Machine-learning estimates, not calculations

ML-r2SCAN+rVV10 gives Fm-3m NbN(100) on I-43m Pd16S7(110) an ideal work of separation of 2.03 J m⁻².
ML-r2SCAN+rVV10 gives Pnnm CrB4(100) on R-3 Pd20Te7(11-20) an ideal work of separation of 3.47 J m⁻².